Estimated by a model fitted to DFT

hexagonal Co (0001) deposited on TaNi$_2$ (112) by estimated r²SCAN+rVV10 → work of separation 4.2 J/m²
NbGe$_2$ (10$\bar{1}$1) deposited on Cr (110) by estimated r²SCAN+rVV10 → work of separation 3.4 J/m²
Pbcn W2C(010) on P-31m Ta2N(10-10) by estimated r²SCAN+rVV10 → work of separation 6.9 J/m²
ZrPtGe (100) deposited on SrPd$_2$ (100) by estimated r²SCAN+rVV10 → work of separation 3 J/m²